Estimates from a network trained on simulations for materials that may not exist (not first-principles results).

Hf7ZrSi3 in P21/m was studied in ML-r2SCAN, where its ρ·λ equals 23.0 ×10⁻¹⁶ Ω m².

V5SeGa2 in I4/mmm was studied in ML-r2SCAN, where its ρ·λ equals 18.6 ×10⁻¹⁶ Ω m².

Within ML-r²SCAN+rVV10, La4Ga2Sn4Bi3Te2 in P4mm is found to have a density of states at the Fermi energy of 0.303 per eV per atom.

Li5Ba6Fe5CdC4Sn2S24 in P1 was studied in ML-HSE06, where its estimated minimum direct band gap equals 1.74 eV.